Within ML-r²SCAN with HSE06 band edges, nitrogen incorporated on the sulfur sublattice in Co₂Ge₃S₃ [R-3] (remark: further charges may be stable) is found to have a (0/−1) CTL below the CBM of 1.21 eV. Interstitial Co in Co2O3 [Pbcn] was studied in ML-DFT-HSE06 (remark: further charges may be stable), where its (0/−1) CTL below the CBM equals 0.59 eV. Mg on Er's site in TbErAg2Se4 [Cmm2] was studied in ML-r²SCAN with HSE06 band edges (remark: further charges may be stable; 4f levels left out), where its (0/−1) CTL below the CBM equals 1.79 eV. Li on Zn's site in LaZnPO [P4/nmm] was studied in ML-DD-RSH-CAM (remark: further charges may be stable), where its (0/−1) CTL below the CBM equals 1.47 eV. Indium incorporated on the zinc sublattice in ZnSiSbP [I2₁2₁2₁] was studied in ML-DFT-HSE06 (remark: further charges may be stable), where its (0/−1) CTL below the CBM equals 0.01 eV. A scandium-on-selenium antisite in SnSc₃K₃Se₈ [R-3m] was studied in ML-DFT-HSE06 (remark: further charges may be stable), where its (0/−1) CTL below the CBM equals 0.01 eV. Magnesium incorporated on the aluminum sublattice in ordered CuAlTe₀.₅Se₁.₅ [C2] was studied in ML-DFT-HSE06 (remark: further charges may be stable), where its (0/−1) CTL below the CBM equals 2.03 eV. Within ML-DFT-HSE06, N on S's site in K3VO3S [P21/m] (remark: further charges may be stable) is found to have a (0/−1) CTL below the CBM of 2.19 eV. Germanium incorporated on the arsenic sublattice in GaAs [F-43m] was studied in ML-r²SCAN with HSE06 band edges (remark: further charges may be stable), where its (0/−1) CTL below the CBM equals 1.27 eV. Arsenic incorporated on the selenium sublattice in Sc₂MgSe₄ [Fd-3m] was studied in ML-r²SCAN with HSE06 band edges (remark: further charges may be stable), where its (0/−1) CTL below the CBM equals 1.24 eV. Se on Cl's site in FCl [I41/amd] was studied in ML-DD-RSH-CAM (remark: further charges may be stable), where its (0/−1) CTL below the CBM equals 2.47 eV. Within ML-r²SCAN with HSE06 band edges, germanium incorporated on the phosphorus sublattice in Al₂MgBa₃P₂O₁₂ [R-3] (remark: further charges may be stable) is found to have a (0/−1) CTL below the CBM of 5.26 eV. Within ML-DD-RSH-CAM, interstitial Tl in TlF3 [Cmcm] (remark: further charges may be stable) is found to have a (0/−1) CTL below the CBM of 0.58 eV. Magnesium incorporated on the tantalum sublattice in sulvanite-type TaCu₃Te₄ was studied in ML-r²SCAN+rVV10 with HSE06 band edges (remark: further charges may be stable), where its (0/−1) CTL below the CBM equals 1.44 eV. Tungsten incorporated on the niobium sublattice in double perovskite NbDySr₂O₆ was studied in ML-DFT-HSE06 (remark: further charges may be stable; 4f levels left out), where its (0/−1) CTL below the CBM equals 0.45 eV. N on Te's site in TmSbTe3 [R3m] was studied in ML-DFT-HSE06 (remark: further charges may be stable; 4f levels left out), where its (0/−1) CTL below the CBM equals 1.09 eV. Within ML-r²SCAN+rVV10 with HSE06 band edges, manganese incorporated on the tin sublattice in chalcopyrite SnMgP₂ (remark: further charges may be stable) is found to have a (0/−1) CTL below the CBM of 1.37 eV. Within ML-r²SCAN with HSE06 band edges, nitrogen incorporated on the oxygen sublattice in Cu₃Sr₃Ge₂O₁₀ [R-3] (remark: further charges may be stable) is found to have a (0/−1) CTL below the CBM of 1.83 eV. Aluminum incorporated on the magnesium sublattice in WMg₃O₆ [R-3] was studied in ML-r²SCAN with HSE06 band edges (remark: further charges may be stable), where its (0/−1) CTL below the CBM equals 0.36 eV. S on Mg's site in Mg4Se3S [P-43m] was studied in ML-DD-RSH-CAM (remark: further charges may be stable), where its (0/−1) CTL below the CBM equals 1.82 eV. Within ML-DFT-HSE06, a silver-site vacancy in Ag₂ZnGeS₄ [I222] (remark: further charges may be stable) is found to have a (0/−1) CTL below the CBM of 1.77 eV. K on Ba's site in BaNb2O6 [P-31m] was studied in ML-DD-RSH-CAM (remark: further charges may be stable), where its (0/−1) CTL below the CBM equals 4.45 eV. Within ML-r²SCAN+rVV10 with HSE06 band edges, interstitial Co in ZnCo4S5 [I-4m2] (remark: further charges may be stable) is found to have a (0/−1) CTL below the CBM of 0.17 eV. Within ML-DD-RSH-CAM, Li on Cd's site in CdTeAsP [I212121] (remark: further charges may be stable) is found to have a (0/−1) CTL below the CBM of 1.21 eV. S vacancy in GaS [R3m] was studied in ML-DFT-HSE06 (remark: further charges may be stable), where its (0/−1) CTL below the CBM equals 0.66 eV. Within ML-DFT-HSE06, aluminum incorporated on the silicon sublattice in Ga₂ZnSiAs₄ [I-42m] (remark: further charges may be stable) is found to have a (0/−1) CTL below the CBM of 1.67 eV. Indium incorporated on the magnesium sublattice in Cd₂MgTe₃ [Cc] was studied in ML-r²SCAN+rVV10 with HSE06 band edges (remark: further charges may be stable), where its (0/−1) CTL below the CBM equals 0.18 eV. Within ML-r²SCAN with HSE06 band edges, aluminum incorporated on the germanium sublattice in Ag₂BaGeS₄ [I-42m] (remark: further charges may be stable) is found to have a (0/−1) CTL below the CBM of 1.56 eV. An oxygen-site vacancy in C₈H₅NO [P2₁/c] was studied in ML-DFT-HSE06 (remark: further charges may be stable), where its (0/−1) CTL below the CBM equals 0.42 eV. Within ML-r²SCAN+rVV10 with HSE06 band edges, tantalum incorporated on the selenium sublattice in InSe [R3m] (remark: further charges may be stable) is found to have a (0/−1) CTL below the CBM of 0.38 eV. Rhodium incorporated on the cadmium sublattice in Ti₄CdO₉ [C2] was studied in ML-DD-RSH-CAM (remark: further charges may be stable), where its (0/−1) CTL below the CBM equals 1.02 eV. Sulfur incorporated on the arsenic sublattice in Ba₃As₁₄ [P2₁/c] was studied in ML-DFT-HSE06 (remark: further charges may be stable), where its (0/−1) CTL below the CBM equals 0.44 eV.